Estimated by a model fitted to DFT

Within ML-HSE06, Be on In's site next to Zn on In's site in bixbyite In2O3 (remark: shallow levels aren't counted) is found to have a -1/-2 thermodynamic level (from VBM) of 1.73 eV.